Machine-learning estimates, not calculations

* P63/mmc Nb2GaC(0001) on P63/mmc Zr2InN(0001): ML-predicted r²SCAN+rVV10 W_sep 4.29 J m⁻²
* Pnnm RuAs2(101) on P-3m1 HfS2(0001): ML-predicted r²SCAN+rVV10 W_sep 0.65 J m⁻²